{"compound": "Li₅MgAl₃TiF₂₀", "space_group": "Cmm2", "method": "ML-r²SCAN", "low-frequency dielectric constant": 6.7}